Learned estimates of DFT results for known or invented materials (not simulated directly)

[ML-r2SCAN+rVV10] tetragonal TiSb2(110)/cubic Cu(111) interface, fit 2 (remark: this method failed a lab check): ideal work of separation = 2.38 J m⁻²